{"formula": "ZnAl2TeS3", "sg": "P1", "xc": "ML-r²SCAN", "remark": "without LO-TO splitting", "highest zone-center phonon frequency [cm-1]": 435}
{"formula": "Ra2Hg(GaO3)2", "sg": "P2_1", "xc": "ML-r2SCAN0", "remark": "without LO-TO splitting", "highest zone-center phonon frequency [cm-1]": 760}
{"formula": "Ba12Sr4Hf8S35", "sg": "C2/c", "xc": "ML-r2SCAN+rVV10", "remark": "without LO-TO splitting", "highest zone-center phonon frequency [cm-1]": 476}
{"formula": "RuGa2Al", "sg": "P4_2/mnm", "xc": "ML-r²SCAN", "remark": "without LO-TO splitting", "highest zone-center phonon frequency [cm-1]": 388}